To the reader: each result here is what a machine-learned model estimates the named functional would give, not a calculation or measurement. Some random noise has been added.

For the Li(110)/rock salt-type ZrN(001) boundary decorated with Cl at 8.6 atoms per nm² (remark: this method has passed no lab check, and failed one on pairs that react), we find the ML-estimated r2SCAN+rVV10 relaxed film-substrate work of separation to be about 0.9 J/m².
System: the TeMgV complex in germanium; functional: ML-estimated HSE06; total complex binding energy (summed formation energies of the neutral constituents minus that of the neutral cluster): 4.26 eV.
The ML-estimated HSE06 prediction for the pair binding energy of a complex of the O_N substitutional defect and an extra Pd atom between lattice sites at nearest-neighbour separation in bulk hexagonal BN (remark: all defects neutral) is 1.9 eV.
Checked the ML-estimated r2SCAN+rVV10 work of adhesion (energy per area to part the interface into relaxed surfaces, leaving the impurity where the energy is lower) for a layer of Cu(001) on a substrate of TaN(110) (rock salt structure) with B at a dose of 1.2e15 cm^-2 sandwiched between them (remark: this method has passed no lab check, and failed one on pairs that react) and got 3.5 J/m2.
Method: ML-estimated r2SCAN; property: work of adhesion (energy per area to part the interface into relaxed surfaces, leaving the impurity where the energy is lower); structure: a film of Pd(001) on C-ended WC(0001) (tungsten carbide structure) with P at 11.4 atoms per nm² at the interface (remark: not checked against measurements); value: 2.9 J/m2.
Density functional theory with ML-estimated HSE06 puts the complex binding energy (sum of the two neutral formation energies minus that of the neutral pair) for the V_Ce defect and Ga occupying one Ce site on neighbouring sites in CeO2 at -0.1 eV.
Within ML-estimated HSE06, the complex binding energy (sum of the two neutral formation energies minus that of the neutral pair) for the first-neighbour pair formed by the Fe_Si substitutional defect and Fe at a site normally held by Si in Si comes to 0.7 eV.
For the Hf-on-W substitution in the first coordination shell of the C-on-S substitution in monolayer WS2, the ML-estimated HSE06 defect binding energy (pair and separate parts all uncharged, positive means bound) is 1.0 eV.
For a pair of adjacent defects in hafnon, HfSiO4 comprising C occupying one O site and Au at an interstitial site, the pairing energy (isolated neutral defects minus neutral pair, positive if bound) at the ML-estimated HSE06 level of theory is 2.1 eV.
In ML-estimated HSE06, the binding energy (separated minus paired, all defects neutral) associated with an extra Co atom between lattice sites directly beside Br occupying one Te site in CdTe (F-43m) is about 0.58 eV.
ML-estimated r2SCAN predicts the work of separation (relaxed, with the impurity staying on whichever surface gives the lower energy) for In(101) on ScB2(10-11) (aluminium diboride structure) with S at a coverage of 1/4 ML between them (remark: not checked against measurements) to be 0.87 J/m2.
Within ML-estimated HSE06, the interstitial trapping energy (energy before capture minus energy after, neutral charge states throughout) for the defect in Ge made by adding an extra Mo atom between lattice sites to the N3V complex comes to 2.7 eV.
Q: What is the ML-estimated HSE06 neutral binding energy (referenced to the two isolated neutral defects, positive if pairing is favoured) for the Sc_i defect and substitutional Pt on the Zr site on neighbouring sites in zircon, ZrSiO4? A: 8.1 eV.
The ML-estimated HSE06 functional places the total vacancy-dopant binding energy for a dopant-vacancy complex of composition Se2B2V in germanium (remark: all defects neutral) at 4.85 eV.
The ML-estimated r2SCAN relaxed separation work for a layer of CuAu(101) on a substrate of lithiophosphate-type Li3PO4(110) with Al at 10.4 atoms per nm² sandwiched between them (remark: not checked against measurements) is 0.23 J/m2.
